Estimated by a model fitted to DFT

| compound | functional | remark | result |
|---|---|---|---|
| Pnma nickel monosilicide (001)/P-3m1 hafnium ditelluride (0001) | surrogate r²SCAN+rVV10 | - | ideal work of separation (W_sep) 0.69 J m⁻² |
| Pnma CuSbS2(001) on P21/c Ba2TiO4(001) | surrogate r²SCAN+rVV10 | - | ideal work of separation (W_sep) 0.73 J m⁻² |
| Im-3m potassium(110)/I4_1/a CaZnF4(001) | surrogate r²SCAN+rVV10 | this method failed a lab check: work of separation | ideal work of separation (W_sep) 0.42 J m⁻² |
| R32 nickel subsulfide (21-31)/P4mm lead titanate (210) | surrogate r²SCAN+rVV10 | this method failed a lab check: work of separation | ideal work of separation (W_sep) 0.88 J m⁻² |
| Fm-3m Co2MnSi(110)/Fm-3m Co2FeAl(111) | surrogate r²SCAN+rVV10 | - | ideal work of separation (W_sep) 4.32 J m⁻² |
| Pm-3m HoMg(100) on P42/mnm TaO2(110) | surrogate r²SCAN+rVV10 | - | ideal work of separation (W_sep) 3.13 J m⁻² |
| C2/m Pt3Si(11-1)/Pm-3m ScPt3(110) | surrogate r²SCAN+rVV10 | - | ideal work of separation (W_sep) 3.8 J m⁻² |
| Fd-3m YRh2(110)/R-3c gallium oxide (10-11) | surrogate r²SCAN+rVV10 | this method failed a lab check: work of separation | ideal work of separation (W_sep) 2.79 J m⁻² |
| Na(110) on V-ended V3Si(001) (A15 structure) | surrogate r²SCAN+rVV10 | this method has passed no lab check, and failed one on pairs that react | separation work 1.13 J m⁻² |
| Pm-3n Nb3Au(100)/Pm-3m TmAu(110) | surrogate r²SCAN+rVV10 | - | ideal work of separation (W_sep) 3.16 J m⁻² |
| Pm-3m Sc3InN(100)/P6_3/mmc lanthanum(0001) | surrogate r²SCAN+rVV10 | - | ideal work of separation (W_sep) 2.05 J m⁻² |
| Pb(111) on PtCoO2(11−20) (delafossite structure) | surrogate r²SCAN+rVV10 | this method has passed no lab check, and failed one on pairs that react | separation work 1.66 J m⁻² |
| I-42m silver zinc tin sulfide (110)/P2_1/c hafnium oxide (111) | surrogate r²SCAN+rVV10 | - | ideal work of separation (W_sep) 0.83 J m⁻² |
| P6_3/mmc nickel antimonide (10-11)/P4/nmm BaHfN2(001) | surrogate r²SCAN+rVV10 | this method failed a lab check: work of separation | ideal work of separation (W_sep) 1.44 J m⁻² |
| Pm-3m TiRu(100) on Pm-3m SrTl(100) | surrogate r²SCAN+rVV10 | - | ideal work of separation (W_sep) 2.52 J m⁻² |
| P63/mmc PtSn(10-10) on Fm-3m TbAs(100) | surrogate r²SCAN+rVV10 | - | ideal work of separation (W_sep) 1.16 J m⁻² |